Surrogate-model predictions

surrogate HSE06 gives Ni replacing Si paired with F replacing C (Ni$_{\mathrm{Si}}$–F$_{\mathrm{C}}$) in 4H-SiC [P6$_{3}$mc, #186] a pair binding energy (> 0 is attractive) for neutral defects of 4.47 eV. ML-predicted HSE06 predicts that Ti replacing Si paired with Sb replacing Si (Ti$_{\mathrm{Si}}$–Sb$_{\mathrm{Si}}$) in β-Si$_{3}$N$_{4}$ (remark: shallow levels aren't counted) has a (0/-1) acceptor level below the conduction band of 1.91 eV. surrogate HSE06 gives an Al vacancy defect paired with W replacing Al (Vac$_{\mathrm{Al}}$–W$_{\mathrm{Al}}$) in α-Al$_{2}$O$_{3}$ [R$\bar{3}$c, #167] (remark: shallow levels aren't counted) a (+2/+1) double donor level above the valence band of 0.65 eV. surrogate HSE06 gives Si on Hf's site next to interstitial Ni in monoclinic HfO2 [P21/c] a pair binding energy (> 0 is attractive) for (Si$_{\mathrm{Hf}}$-Ni$_{\mathrm{i}}$)$^{-2}$ from Si$_{\mathrm{Hf}}^{-2}$ + Ni$_{\mathrm{i}}^{0}$ of 1.42 eV. surrogate HSE06 predicts that interstitial Na paired with a substitutional Bi dopant (Na$_{\mathrm{i}}$–Bi$_{\mathrm{Si}}$) in diamond cubic Si (remark: shallow levels aren't counted) has a (+2/+1) double donor level above the valence band of 0.78 eV. ML-estimated HSE06 predicts that interstitial Cr paired with C replacing Ga (Cr$_{\mathrm{i}}$–C$_{\mathrm{Ga}}$) in wurtzite GaN [P6$_{3}$mc, #186] (remark: shallow levels aren't counted) has a (+4/+3) transition level below the conduction band of 3.07 eV. ML-HSE06 gives S replacing As paired with B replacing Al (S$_{\mathrm{As}}$–B$_{\mathrm{Al}}$) in zinc-blende AlAs [F$\bar{4}$3m, #216] (remark: shallow levels aren't counted) a (+1/0) donor level above the valence band of 2 eV. estimated HSE06 predicts that Zr replacing Mg paired with C replacing O (Zr$_{\mathrm{Mg}}$–C$_{\mathrm{O}}$) in MgO [Fm$\bar{3}$m, #225] has a pair binding energy (> 0 is attractive) for (C$_{\mathrm{O}}$-Zr$_{\mathrm{Mg}}$)$^{0}$ from C$_{\mathrm{O}}^{-2}$ + Zr$_{\mathrm{Mg}}^{+2}$ of 3.29 eV.